Surrogate-model predictions

Q: What does ML-estimated r2SCAN+rVV10 give for Hf(0001) on top of AlPO4(10−12) (remark: this method failed a lab check: a work of adhesion's change between two substrates)?
A: The reversible work per unit area to separate the interface into two free surfaces is 1.92 J/m2.

Q: What does ML-estimated r2SCAN+rVV10 give for the MgCu2(111)/tetragonal ZrO2(001) interface (remark: this method failed a lab check: work of separation)?
A: The work per unit area to separate the interface into two free surfaces is 1.22 J/m2.

Q: What does ML-estimated r2SCAN+rVV10 give for Fm-3m YPo(100) on Fm-3m TiN(100)?
A: The work per unit area to separate the interface into two free surfaces is 0.84 J/m2.

Task: estimate the ML-estimated r2SCAN+rVV10 result for the RhTe(10-10)/CdSnP2(100) interface (remark: this method failed a lab check: work of separation).
Answer: work per unit area to separate the interface into two free surfaces 1.14 J/m2

Task: estimate the ML-estimated r2SCAN+rVV10 result for the Ag(111)/NbSi2(10-11) interface.
Answer: work per unit area to separate the interface into two free surfaces 2.32 J/m2

Q: What does ML-estimated r2SCAN+rVV10 give for the Rh2P(110)/Ti2O3(01-12) interface?
A: The work per unit area to separate the interface into two free surfaces is 1.99 J/m2.

Q: What does ML-estimated r2SCAN+rVV10 give for the TiH2(101)/SrCaSn(100) interface (remark: this method failed a lab check: work of separation)?
A: The work per unit area to separate the interface into two free surfaces is 0.85 J/m2.

Task: estimate the ML-estimated r2SCAN+rVV10 result for the YB2(10-10)/HfSi2(010) interface.
Answer: work per unit area to separate the interface into two free surfaces 4.01 J/m2

Q: What does ML-estimated r2SCAN+rVV10 give for the Sb2Te(0001)/NbAu2(10-11) interface?
A: The work per unit area to separate the interface into two free surfaces is 1.35 J/m2.

Task: estimate the ML-estimated r2SCAN+rVV10 result for the Pt(110)/RbTmS2(10-14) interface (remark: this method failed a lab check: work of separation).
Answer: work per unit area to separate the interface into two free surfaces 1.73 J/m2

Q: What does ML-estimated r2SCAN+rVV10 give for Y(0001) on top of LaScO3(010) (remark: this method failed a lab check: a work of adhesion's change between two substrates)?
A: The reversible work per unit area to separate the interface into two free surfaces is 2.31 J/m2.

Q: What does ML-estimated r2SCAN+rVV10 give for I-42m Cu2HgSiTe4(110) on C2/m BaBiO3(111)?
A: The work per unit area to separate the interface into two free surfaces is 0.71 J/m2.